At the ML-r2SCAN+rVV10 with HSE06 band edges level, hexagonal YSF(0001) with a tetragonal Ga2Te5(101) overlayer shows a VBO (Ga2Te5 − YSF) of 1.57 eV. According to ML-r2SCAN+rVV10 with HSE06 band edges, orthorhombic Si2N2O(110) with a cubic K2SnCl6(100) overlayer has a VBO (K2SnCl6 − Si2N2O) of -1.09 eV. According to ML-r2SCAN+rVV10 with HSE06 band edges, trigonal AgScSe2(10-14) with an orthorhombic Ba2ZnAs2(010) overlayer has a VBO (Ba2ZnAs2 − AgScSe2) of 0.31 eV. At the ML-r2SCAN+rVV10 with HSE06 band edges level, P42/nmc Zn3P2(100) on P-31m BaSb2O6(10-12) shows a VBO (Zn3P2 − BaSb2O6) of 3.87 eV. According to ML-r2SCAN+rVV10 with HSE06 band edges, tetragonal Cu2WS4(001) with a cubic CaF2(110) overlayer has a VBO (CaF2 − Cu2WS4) of -2.50 eV. At the ML-r2SCAN+rVV10 with HSE06 band edges level, Pnma NdScO3(100) on I4/mmm Sr4P2O(101), fit 3 (remark: 4f levels left out) shows a VBO (NdScO3 − Sr4P2O) of -3.02 eV. According to ML-r2SCAN+rVV10 with HSE06 band edges, I-42d CuBSe2(101) on P-3m1 CaMg2Sb2(0001) has a VBO (CuBSe2 − CaMg2Sb2) of -0.53 eV. According to ML-r2SCAN+rVV10 with HSE06 band edges, trigonal GaPO4(0001) with a cubic BeS(110) overlayer has a VBO (BeS − GaPO4) of 2.22 eV. According to ML-r2SCAN+rVV10 with HSE06 band edges, tetragonal InGaAs2(100) [zincblende (110)] with a cubic Li3Sb(110) overlayer, lattice match 2 has a VBO (Li3Sb − InGaAs2) of 0.36 eV. According to ML-r2SCAN+rVV10 with HSE06 band edges, cubic Li2AgSb(110) with a tetragonal Ba2ZnN2(001) overlayer has a VBO (Ba2ZnN2 − Li2AgSb) of -0.84 eV. At the ML-r2SCAN+rVV10 with HSE06 band edges level, tetragonal CuGaSe2(110) with a hexagonal WSe2(0001) overlayer, lattice match 2 shows a VBO (WSe2 − CuGaSe2) of 0.47 eV. At the ML-r2SCAN+rVV10 with HSE06 band edges level, cubic Ca3PN(100) with an orthorhombic GdGaO3(100) overlayer (remark: 4f levels left out) shows a VBO (GdGaO3 − Ca3PN) of -4.15 eV.